Estimates for ideal, clean interfaces

Within surrogate r2SCAN+rVV10, C15 MgCu2 (111) on a rhombohedral Bi2Te3 (0001) substrate (remark: this method failed a lab check: work of separation) is found to have an ideal work of separation of 1.07 J m⁻².
Within surrogate r2SCAN+rVV10, δ-NbN (100) on a tetragonal CdSnAs2 (110) substrate (remark: this method failed a lab check: work of separation) is found to have an ideal work of separation of 1.19 J m⁻².
Within surrogate r2SCAN+rVV10, CaCu5-type YCo5 (0001) on a hexagonal BN (0001) substrate (remark: this method failed a lab check: work of separation) is found to have an ideal work of separation of 0.95 J m⁻².
Within surrogate r2SCAN+rVV10, orthorhombic Mo2C (010) on a C15 YNi2 (110) substrate is found to have an ideal work of separation of 4.3 J m⁻².